{"formula": "Lu0.8Ge0.2O1.6/GaN interface", "xc": "ML-r²SCAN with hybrid band edges", "remark": "a learned potential made the glass; this method failed a lab check", "electron barrier height [eV]": 1.37}
{"formula": "La0.9B0.1O1.5/Ga2AsP interface", "xc": "ML-r²SCAN with hybrid band edges", "remark": "a learned potential made the glass; this method failed a lab check", "electron barrier height [eV]": 1.63}
{"formula": "Pt6Sn3Al2Nb10K6", "sg": "C2/c", "case": "(110) surface plane", "xc": "ML-DFT-r2SCAN", "r2SCAN Ead(CO) [eV]": -2.02}
{"formula": "Al2WV3C2", "sg": "P3m1", "case": "(0001) surface plane", "xc": "ML-DFT-PBEsol", "workfunction [eV]": 4.62}